These calculated values have been blurred a little, so none is exact

Calculations on the N_O–Mg_Al complex in rhombohedral perovskite LaAlO3 with approximate HSE06 yield a transition level above valence band (+3/+2) of 1.38 eV.